# A fitted model's guesses for real and hypothetical materials (not simulated directly)

When ThNi5 in #191 is calculated with ML-r2SCAN, quasi-harmonic to first order, the αV/3 at 300 K (r2SCAN) is 10.1 10⁻⁶/K.

We ran ML-r2SCAN, quasi-harmonic to first order on Zr2S3 in #9 and found that its αV/3 at 300 K (r2SCAN) is 9.6 10⁻⁶/K.

We ran ML-r2SCAN, quasi-harmonic to first order on V6MnGa in Pm-3 and found that its αV/3 at 300 K (r2SCAN) is 8.1 10⁻⁶/K.

We ran ML-r2SCAN, quasi-harmonic to first order on AcN2 in #139 and found that its αV/3 at 300 K (r2SCAN) is 13.3 10⁻⁶/K.

When Cr3NiPPt4 in #109 is calculated with ML-r²SCAN, the direction-averaged coefficient of linear thermal expansion (CLTE) at 300 K is 10.5 10⁻⁶/K.

We ran ML-r2SCAN+rVV10 on LiTlO2 in #141 and found that its direction-averaged coefficient of linear thermal expansion (CLTE) at 300 K is 22.5 10⁻⁶/K.

When ZnAl2O4 in Fd-3m is calculated with ML-r2SCAN, quasi-harmonic to first order, the αV/3 at 300 K (r2SCAN) is 5.6 10⁻⁶/K.

We ran ML-r²SCAN on MnPdSb in #216 and found that its direction-averaged coefficient of linear thermal expansion (CLTE) at 300 K is 12.1 10⁻⁶/K.

We ran ML-r2SCAN, quasi-harmonic to first order on Ta2Ti2NiRhAu2 in #99 and found that its αV/3 at 300 K (r2SCAN) is 8.8 10⁻⁶/K.

We ran ML-r²SCAN on SrGe2O5 in Pbam and found that its direction-averaged coefficient of linear thermal expansion (CLTE) at 300 K is 7.3 10⁻⁶/K.

When LiLu2AgMg8S12 in #22 is calculated with ML-r2SCAN+rVV10, quasi-harmonic to first order, the αV/3 at 300 K (r2SCAN) is 13.8 10⁻⁶/K.

We ran ML-r2SCAN, quasi-harmonic to first order on NiCd2 in #65 and found that its αV/3 at 300 K (r2SCAN) is 18.6 10⁻⁶/K.

When NaLi3ReN3 in #82 is calculated with ML-r2SCAN, quasi-harmonic to first order, the αV/3 at 300 K (r2SCAN) is 19.2 10⁻⁶/K.

When NiPt in #123 is calculated with ML-r²SCAN, the direction-averaged coefficient of linear thermal expansion (CLTE) at 300 K is 11.8 10⁻⁶/K.

When Zr3Mn2Al4Au2 in #119 is calculated with ML-r2SCAN, quasi-harmonic to first order, the αV/3 at 300 K (r2SCAN) is 9.8 10⁻⁶/K.

When Ba3YGaO6 in #139 is calculated with ML-r2SCAN+rVV10, quasi-harmonic to first order, the αV/3 at 300 K (r2SCAN) is 11.9 10⁻⁶/K.

When VFe4Ge in #12 is calculated with ML-r²SCAN, the direction-averaged coefficient of linear thermal expansion (CLTE) at 300 K is 11.5 10⁻⁶/K.

When HgMg7Te8 in #216 is calculated with ML-r2SCAN+rVV10, the direction-averaged coefficient of linear thermal expansion (CLTE) at 300 K is 4.7 10⁻⁶/K.

We ran ML-r2SCAN, quasi-harmonic to first order on Ca2Ti2AlIn4Rh in #5 and found that its αV/3 at 300 K (r2SCAN) is 13.3 10⁻⁶/K.

When Mg2SnGeP4 in P63 is calculated with ML-r2SCAN, quasi-harmonic to first order, the αV/3 at 300 K (r2SCAN) is 4.9 10⁻⁶/K.

We ran ML-r2SCAN, quasi-harmonic to first order on Cs6Ag7 in #166 and found that its αV/3 at 300 K (r2SCAN) is 28.7 10⁻⁶/K.

We ran ML-r2SCAN, quasi-harmonic to first order on Y6UO12 in #148 and found that its αV/3 at 300 K (r2SCAN) is 8.0 10⁻⁶/K.

We ran ML-r2SCAN, quasi-harmonic to first order on arsenopyrite iron arsenic sulfide and found that its αV/3 at 300 K (r2SCAN) is 7.5 10⁻⁶/K.

When RhMnRuS4 in #74 is calculated with ML-r2SCAN, quasi-harmonic to first order, the αV/3 at 300 K (r2SCAN) is 7.8 10⁻⁶/K.